Values estimated by a neural network for materials that may not exist (not simulated directly).

When a cubic AgCdSb(111) slab (space group F-43m) is calculated with ML-RPBE, the OOH adsorption energy using the revised PBE functional of Hammer, Hansen and Nørskov is 3.8 eV. When a cubic DyO(331) slab (space group Fm-3m) is calculated with ML-RPBE, the energy of hydrogen adsorption with the revised Perdew–Burke–Ernzerhof (RPBE) functional is -0.8 eV. When the (001) surface of AgCo7 (space group I4/mmm) is calculated with ML-BEEF-vdW, on RPBE's structures, the O adsorption energy (BEEF-vdW) is 1.0 eV. When an orthorhombic Ba4Ge4IrPt7(010) slab (space group Pma2) is calculated with ML-r²SCAN, the S adsorption energy (r2SCAN) is -1.9 eV.